Task: estimate the ML-r²SCAN with HSE06 band edges result for an aluminum-for-magnesium substitution (AlMg) in Mg2SiO4 (space group Cmc21) (in the growth that favours it most) (remark: further charges may be stable).
Answer: formation energy with the Fermi level at midgap 0.72 eV

Q: What does ML-r²SCAN with HSE06 band edges give for an indium-for-tin substitution (InSn) in Al2Sn(BO3)2F2 (space group I41/amd) (remark: further charges may be stable)?
A: The (+/0) level relative to the valence band maximum is 0.85 eV.